{"formula": "Ta", "sg": "#229", "case": "isolated Ge solute atom", "xc": "ML-DFT (r2SCAN)", "heat of solution from its element [eV]": -0.6}
{"formula": "face-centered cubic Ag", "case": "isolated Nb solute atom", "xc": "ML-DFT (r2SCAN)", "heat of solution from its element [eV]": 1.8}